Estimates, from a fitted model

ML-estimated incompressibility [gigapascals]
Ru3C, 309
K3PrBr6, 14.1
Er0.18Zr3Al2.82C5, 189
TiY2Ba2As2O12, 88
Ge8H5, 25.3
LuF2, 88
Mg3K2P4H4O12, 42.2
Ca0.25Sr0.75IF [P4/nmm, no. 129], 29.4